Formula	Symmetry	System	Method	Cv-weighted anharmonic phonon linewidth as % of frequency
triclinic B3CoO6	P-1, #2	temperature: 300 K	ML-DFT-r2SCAN	1.37
cubic potassium metaphosphate	Fd-3m, #227	temperature: 300 K	ML-DFT-r2SCAN	5.12
Y2CuInS4	Cmcm	at 300 K	ML-r2SCAN+rVV10	4.83
trigonal La2Sc3In3Ag4O14	P-3m1, #164	temperature: 300 K	ML-DFT-r2SCAN	2.95
hexagonal Na6MoN4	P63mc, #186	temperature: 300 K	ML-DFT-r2SCAN	2.43
rhombohedral Mg2Hf7O16	R-3, #148	temperature: 300 K	ML-DFT-r2SCAN	2.65
orthorhombic SrTi2SnO6	Amm2, #38	temperature: 300 K	ML-DFT-r2SCAN	2.76
orthorhombic sodium telluride	Pnma, #62	temperature: 300 K	ML-r2SCAN+rVV10	5.85
cubic indium oxyhydroxide	P213, #198	temperature: 300 K	ML-DFT-r2SCAN	1.69
triclinic Hg2B2F7	P-1, #2	temperature: 300 K	ML-r2SCAN+rVV10	6.16
orthorhombic GaSeCl	Pnnm, #58	temperature: 300 K	ML-r2SCAN+rVV10	1.83
Ba5Sb2SO	I-4	at 300 K	ML-r2SCAN+rVV10	4.72
rhombohedral Fe2AlCrO6	R3, #146	temperature: 300 K	ML-r2SCAN+U	1.24
tetragonal CaTiN2	P4/nmm, #129	temperature: 300 K	ML-DFT-r2SCAN	1.97
orthorhombic NaSm4LuW2O16	Imma, #74	temperature: 300 K	ML-DFT-r2SCAN	3.77
trigonal Mg2ZnSbAs	P3m1, #156	temperature: 300 K	ML-r2SCAN+rVV10	5.76
HgCd2F6	P-3m1	at 300 K	ML-DFT-r2SCAN	6.00
monoclinic Ag2HgSiGe3S	Cm, #8	temperature: 300 K	ML-DFT-r2SCAN	5.61
monoclinic Zr2CrO4	P21/c, #14	temperature: 300 K	ML-r2SCAN+U	1.97
CdGaON	Pca21	at 300 K	ML-DFT-r2SCAN	0.91
orthorhombic NdSnO3	Pnma, #62	temperature: 300 K	ML-r2SCAN+U	3.70
monoclinic Bi2MnHfS6	C2/m, #12	temperature: 300 K	ML-DFT-r2SCAN	6.28
monoclinic Ba2La(SiO3)3F	P21/m, #11	temperature: 300 K	ML-DFT-r2SCAN	3.03
trigonal BeNb2O6	P-31m, #162	temperature: 300 K	ML-DFT-r2SCAN	5.42
alpha-gallium fluoride	-	temperature: 300 K	ML-DFT-r2SCAN	1.88
trigonal BaAg2SnS4	P3121, #152	temperature: 300 K	ML-DFT-r2SCAN	5.68
monoclinic La2FePbSO8	Cc, #9	temperature: 300 K	ML-DFT-r2SCAN	5.18
orthorhombic PbMnUO6	Pca21, #29	temperature: 300 K	ML-DFT-r2SCAN	3.18
rhombohedral InAsO3	R-3, #148	temperature: 300 K	ML-r2SCAN+rVV10	2.02
monoclinic MgAl2Se4	Pm, #6	temperature: 300 K	ML-r2SCAN+rVV10	1.01
orthorhombic lithium cobalt arsenate	Pnma, #62	temperature: 300 K	ML-r2SCAN+U	4.93
Sr3W2O9	R-3c	at 300 K	ML-DFT-r2SCAN	5.21